# Properties predicted by machine learning for materials that may not exist

NbIr(101)/CsAgO(101) stack; ML-r²SCAN+rVV10 with HSE06 band edges (remark: this method failed a lab check); electron barrier height: 0.5 eV
NaSrMgP2 (Imm2), neutral Sr vacancy, Sr-rich; ML-r²SCAN; formation energy: 4.2 eV
ordered Cs0.5K0.5BaUBr6 (No. 1); ML-r²SCAN+U+rVV10; CBM effective mass: 7 m0
F4 Mo1 (No. 14); ML-r²SCAN+U+rVV10 (remark: without LO-TO splitting); highest phonon wavenumber at q = 0 (without LO–TO splitting): 705 1/cm
Ag2 O5 S2 (No. 14); ML-r²SCAN+rVV10; CBM effective mass: 1.5 m0
Hf5 O3 Sn6 (No. 25); ML-r²SCAN, from the Fermi surface; average Drude plasma frequency: 4.2 eV
amorphous Se0.54As0.46; ML-r²SCAN (remark: a learned potential made the glass); static dielectric constant ε0: 11
Sb(0001) deposited on corundum-type Al2O3(0001); ML-r²SCAN+rVV10 with HSE06 band edges; electron barrier height: 5.5 eV
La6In6NiPtRh4 (P-62m); ML-r²SCAN; modulus of rigidity: 28 GPa
PdPtS2 (P42/m), interstitial H; an ML model of the study of a defect (r²SCAN+rVV10, against HSE06's band edges) (remark: further charges may be stable); ΔHf of the defect at EF = E_VBM + Eg/2 in its most favorable growth limit: 0.6 eV
La3 Pt1 Sn2 Y3 (No. 189); ML-r²SCAN; modulus of rigidity: 27 GPa
As2 O9 Si3 (No. 190); ML-r²SCAN; average linear thermal expansivity at T = 300 K: 7 ×10⁻⁶ K⁻¹
Al1 In2 Li3 Te6 (No. 122); ML-r²SCAN+rVV10 (remark: without LO-TO splitting); highest phonon wavenumber at q = 0 (without LO–TO splitting): 386 1/cm
La3 Ni6 Sb3 Sc4 Sn6 (No. 139); ML-r²SCAN; modulus of rigidity: 49 GPa
MgInAlSe4 (I-4); ML-r²SCAN and r²SCAN+rVV10; εs: 8
Pt6Si5(001)/Ba2ZnN2(110) stack, lattice match 4; ML-r²SCAN+rVV10 with HSE06 band edges (remark: this method failed a lab check); electron barrier height: 0.0 eV
AgNbO3/SrSn0.75Ti0.25O3 on SrTiO3(001); an ML model of a dielectric-dependent hybrid+SOC (remark: this method failed a lab check); band offset VBM(AgNbO3) − VBM(SrSn0.75Ti0.25O3): 1.4 eV
amorphous Sb32Ga13S34Te21; ML-HSE06 (remark: a learned potential made the glass); estimated band gap Eg excluding band-tail states: 1.7 eV
ScGe on Cd2SeTe(001); ML-r²SCAN; γ_int: -0.6 J/m²
Mg4P6N12S (I-43m), Fe on Mg's site; ML-HSE06 (remark: further charges may be stable); (0/+) defect level above the top of the valence band: 1.6 eV
Au1 Ce1 Se2 Sr1 Te1 (No. 12); ML-r²SCAN and r²SCAN+rVV10; εs: 17
Cu(111) deposited on Ti-ended Ti3AlC2(0001); ML-r²SCAN+rVV10 (remark: this method failed a lab check); work of separation W_sep: 4.2 J/m²
double-layer TaCa2Te3; ML-r²SCAN+rVV10 (remark: this method failed a lab check); ideal work of separation: 0.34 J/m²
amorphous Si0.71B0.18Lu0.11O1.86; ML-r²SCAN+rVV10 (remark: a learned potential made the glass); formation energy E_f: -3.0 eV per atom